Rough figures, taken from calculations and perturbed at random.

In approximate HSE06, the metastable (+/0) defect level above the top of the valence band associated with the S-N pair (S_C–Nᵢ) in 4H-SiC is 2.83 eV.
Next is La hopping between interstitial positions in wurtzite GaN (3+ charge state) (remark: In r2SCAN a form with the displaced host atom further from the guest, or the host further rearranged, lies up to 0.8 eV below the lowest compact form), where approximate r²SCAN puts the upper bound to the energy barrier for migration in three dimensions at 1.45 eV.
When C on O's site next to La on Zr's site in HfZrO4 (Pc, an ordered alloy) (remark: the host may rearrange around C_O–La_Zr(+5); C_O–La_Zr(+5) may not be converged; the host may rearrange around C_O–La_Zr(+3)) is treated with approximate HSE06, the (5+/3+) defect level above the top of the valence band is 2.8 eV.
For C on O's site next to Si on Hf's site in HfO2 (Pca21), the (4+/2+) defect level above the top of the valence band expected from approximate r²SCAN is 1.96 eV.
For the pair binding energy for neutral pair from neutral constituents (energy cost of separating the pair) of the Be-Ga pair (Be_Ga–Gaᵢ) in monoclinic Ga₂O₃ (remark: Be_Ga–Ga_i(+2) has rearranged away from the named sites), approximate HSE06 yields about 4.6 eV.
When the second variant of the Σ13(510) copper grain boundary with carbon replacing the host atom at the tight site is treated with approximate r²SCAN, the per-defect segregation energy is -0.98 eV.
As for a ZrSe₂/PtSeTe heterobilayer (remark: unreliable, as it has next to no gap), the barrier height for electrons going from PtSeTe to ZrSe₂ with approximate r²SCAN+rVV10 with HSE06 band edges comes out at -0.82 eV.
